{"formula": "PbSn0.75Ti0.25O3/barium stannate heterojunction (substrate: SrZr0.5Ti0.5O3(001))", "xc": "an ML model of a dielectric-dependent hybrid with spin–orbit coupling", "remark": "this method failed a lab check", "barrier height for electrons going from the first layer to the second layer [eV]": -1.06}
{"formula": "Ba0.5Sr0.5Zr0.5Hf0.5O3/lead titanate heterojunction (substrate: SrTiO3(001))", "xc": "an ML model of a dielectric-dependent hybrid with spin–orbit coupling", "remark": "this method failed a lab check", "barrier height for electrons going from the first layer to the second layer [eV]": -1.87}
{"formula": "calcium stannate/strontium titanate heterojunction (substrate: LaGaO3(001))", "xc": "an ML model of a dielectric-dependent hybrid with spin–orbit coupling", "remark": "this method failed a lab check", "barrier height for electrons going from the first layer to the second layer [eV]": -0.67}
{"formula": "silver tantalate/KNb0.5Sb0.5O3 heterojunction (substrate: CaHfO3(001))", "xc": "an ML model of a dielectric-dependent hybrid with spin–orbit coupling", "remark": "this method failed a lab check", "barrier height for electrons going from the first layer to the second layer [eV]": 0.29}